Machine-learning estimates for materials that may not exist (not calculations):

compound	space group	case	functional	remark	result
junction between β-Ga1.5Al0.5O3 and β-Al1.25In0.25Ga0.5O3, strained to β-Al0.25Ga1.75O3 (010)	-	-	an ML model of a dielectric-dependent hybrid + SOC	this method failed a lab check	valence band step from β-Al1.25In0.25Ga0.5O3 to β-Al0.5Ga1.5O3 0.2 eV
Ti3NbN4	P63/mmc	-	ML-r2SCAN	-	formation energy per atom -1.8 eV/atom
amorphous (Nb2O5)0.639(CaO)0.361	-	-	ML-r2SCAN+rVV10	a learned potential made the glass	density (d) 4.2 g/cc
junction between Ga0.5625In0.4375Sb and Al0.1875In0.8125As, strained to In0.4375Ga0.5625Sb (001)	-	-	ML-HSE06 + SOC	this method failed a lab check	valence band step from In0.8125Al0.1875As to In0.4375Ga0.5625Sb 0.4 eV
triclinic NdYGaAlO6	P-1	Al-on-Ga antisite, in the growth that favours it most	ML-r2SCAN with HSE06 band edges	further charges may be stable	ΔH_f (E_F = E_VBM + E_g/2) 0.0 eV
a-SiO2/a-HfO2 (oxide layer: 75% Lu + 25% Ti)	-	-	ML-r2SCAN	a learned potential made the glass; this method failed a lab check; the HfO2 is largely crystalline	change in threshold voltage -0.15 V
orthorhombic intermetallic TmMnMo5Sn6	Cmm2	-	ML-r2SCAN	-	shear modulus μ 76 GPa
orthorhombic BaAl2O4 (barium aluminum oxide)	Pnma	-	ML-r2SCAN	-	ε_elec from r2SCAN 3.6
Ba2InAs2F	P42/mcm	-	ML-r2SCAN+rVV10	-	predicted bandgap energy 1.1 eV
hexagonal In6SiBi2	P-62m	-	ML-r2SCAN	-	plasma frequency 5.2 eV
LaMg(110)/WO3(001)	-	-	ML-r2SCAN+rVV10 with HSE06 band edges	this method failed a lab check	electron barrier height -1.0 eV
EuCeNi2O5	P4/mmm	-	ML-HSE06	-	predicted bandgap energy 0.0 eV